Estimated by a model fitted to DFT

Formula; Method; Remark; Work of separation [J/m^2]
α-Tl (0001)/trigonal MgCl₂ (0001); estimated r²SCAN+rVV10; this method failed a lab check: work of separation; 0.24
body-centered cubic Li (100)/cubic CaTe (100); estimated r²SCAN+rVV10; this method failed a lab check: work of separation; 0.55
cubic ZrB₁₂ (110)/orthorhombic HfSi₂ (010); estimated r²SCAN+rVV10; -; 3.97
Fm-3m NbN(100) on C2/c Cu6Sn5(110); estimated r²SCAN+rVV10; -; 1.42